ML-r2SCAN+rVV10 gives orthorhombic OsS3 in Pnnm a cohesive energy of 4.84 eV/atom. ML-r2SCAN gives monoclinic Sn2Ca7In3 in P2/m a cohesive energy of 2.97 eV/atom.